Neural-network predictions for materials that may not exist (not first-principles results)

Formula	Space group	Functional	Workfunction [eV]
(211)-oriented Mn2NiGa surface	F-43m	ML-r²SCAN+rVV10	4.19